Estimates for ideal, clean interfaces

Formula	Theory	Remark	Work of separation [J/m²]
TbZn(111) on a Cr$_2$O$_3$(0001) substrate	estimated r2SCAN+rVV10	this method failed a lab check: work of separation	3.8
Li(110) on a BeTe(110) substrate	estimated r2SCAN+rVV10	this method failed a lab check: work of separation	0.9
Fm-3m Ir(100) on P6/mmm CoSn(10-10)	estimated r2SCAN+rVV10	-	4.7
I-43d Cu15Si4(110) on Im-3m Mo(110)	estimated r2SCAN+rVV10	-	4.1
TiB(101) on a BiCuS$_2$(001) substrate	estimated r2SCAN+rVV10	this method failed a lab check: work of separation	3.4
R-3m KHoS2(0001) on Cmcm Ta3N5(001)	estimated r2SCAN+rVV10	-	0.6
Sm(0001) on a Cr$_3$C(011) substrate	estimated r2SCAN+rVV10	-	3.6
Pt$_5$Se$_4$(001) on a TlSbTe$_2$(11$\bar{2}$0) substrate	estimated r2SCAN+rVV10	this method failed a lab check: work of separation	0.8
NbGe$_2$(0001) on an InAs(110) substrate	estimated r2SCAN+rVV10	this method failed a lab check: work of separation	1.3
TaNi$_2$(110) on a Li$_3$Sb(111) substrate	estimated r2SCAN+rVV10	this method failed a lab check: work of separation	1.7
MgTe(10$\bar{1}$0) on a ZnP$_2$(001) substrate	estimated r2SCAN+rVV10	-	0.5
P63/mmc Mg(10-10) on Pnma TiSi(210)	estimated r2SCAN+rVV10	-	1.9